Estimates for ideal, clean interfaces

Cs(100) (Im-3m) covered by MnPd(001) (P4/mmm) by estimated r2SCAN+rVV10 → work of separation per unit area 1.1 J/m^2
Rb$_{2}$SnCl$_{6}$(110) (Fm-3m) covered by Li(110) (Im-3m) by estimated r2SCAN+rVV10 (remark: this method failed a lab check: work of separation) → work of separation per unit area 1.5 J/m^2
HfSi$_{2}$(010) (Cmcm) covered by TiGe$_{2}$(010) (Fddd) by estimated r2SCAN+rVV10 → work of separation per unit area 2.9 J/m^2
SrMg$_{2}$Sb$_{2}$(10-11) (P-3m1) covered by ZrGeO$_{4}$(103) (I4$_{1}$/a) by estimated r2SCAN+rVV10 → work of separation per unit area 2.1 J/m^2
P63/mmc MoTe2(0001) on F-43m AgI(111)B by estimated r2SCAN+rVV10 → work of separation per unit area 0.2 J/m^2
ZnSiO$_{3}$(100) (C2/c) covered by HoHg(111) (Pm-3m) by estimated r2SCAN+rVV10 (remark: this method failed a lab check: work of separation) → work of separation per unit area 2.9 J/m^2
LaAlO$_{3}$(11-20) (R-3c) covered by Nb$_{3}$Ge(100) (Pm-3n) by estimated r2SCAN+rVV10 (remark: this method failed a lab check: work of separation) → work of separation per unit area 1.9 J/m^2
Fm-3m YB12(110) on Pm-3m ZrRu(110) by estimated r2SCAN+rVV10 → work of separation per unit area 4.4 J/m^2
K$_{2}$S(111) (Fm-3m) covered by CoSi(110) (P2$_{1}$3) by estimated r2SCAN+rVV10 (remark: this method failed a lab check: work of separation) → work of separation per unit area 0.6 J/m^2
CaSnO$_{3}$(100) (Pnma) covered by Cu$_{2}$HgGeS$_{4}$(001) (I-42m) by estimated r2SCAN+rVV10 → work of separation per unit area 0.8 J/m^2
P63/mmc Hf(10-10) on P3121 BeF2(10-10) by estimated r2SCAN+rVV10 (remark: this method failed a lab check: work of separation) → work of separation per unit area 1.5 J/m^2
ZrSiO$_{4}$(100) (I4$_{1}$/amd) covered by Co$_{2}$MnSn(110) (Fm-3m) by estimated r2SCAN+rVV10 (remark: this method failed a lab check: work of separation) → work of separation per unit area 1.3 J/m^2
P63/mmc Sr(10-11) on P63/mmc Co(10-10) by estimated r2SCAN+rVV10 → work of separation per unit area 2.5 J/m^2
LiF(100) (Fm-3m) covered by BaO$_{2}$(001) (I4/mmm) by estimated r2SCAN+rVV10 → work of separation per unit area 0.4 J/m^2
Fe(110) on C-ended Ti3AlC(001) (antiperovskite structure) by estimated r2SCAN+rVV10 (remark: this method has passed no lab check, and failed one on pairs that react) → interface separation energy 4 J/m^2
In$_{2}$Si$_{2}$O$_{7}$(010) (C2/m) covered by Co$_{2}$Si(101) (Pnma) by estimated r2SCAN+rVV10 (remark: this method failed a lab check: work of separation) → work of separation per unit area 2.7 J/m^2
Hf$_{5}$Ge$_{3}$(10-10) (P6$_{3}$/mcm) covered by LaSn$_{3}$(110) (Pm-3m) by estimated r2SCAN+rVV10 → work of separation per unit area 2.5 J/m^2
Cu$_{2}$CdGeS$_{4}$(110) (Pmn2$_{1}$) covered by Mo$_{2}$GaC(0001) (P6$_{3}$/mmc) by estimated r2SCAN+rVV10 (remark: this method failed a lab check: work of separation) → work of separation per unit area 2.8 J/m^2
interface between Cd(0001) and CdF$_{2}$(110) by estimated r2SCAN+rVV10 (remark: this method failed a lab check: a work of adhesion's change between two substrates) → interface separation energy 0.7 J/m^2
Pa-3 MgSe2(110) on P42/mnm CoF2(110) by estimated r2SCAN+rVV10 → work of separation per unit area 1.3 J/m^2
Fd-3m HfW2(100) on Fd-3m HfMo2(100) by estimated r2SCAN+rVV10 → work of separation per unit area 7.3 J/m^2
Cu$_{3}$Al(001) (Pmmn) covered by Ti$_{2}$GaN(0001) (P6$_{3}$/mmc) by estimated r2SCAN+rVV10 → work of separation per unit area 4.1 J/m^2
Mo$_{3}$Ge(111) (Pm-3n) covered by Tc(10-10) (P6$_{3}$/mmc) by estimated r2SCAN+rVV10 → work of separation per unit area 4.8 J/m^2
Imma Ca3GeO(110) on Fd-3m C(111) by estimated r2SCAN+rVV10 → work of separation per unit area 2.7 J/m^2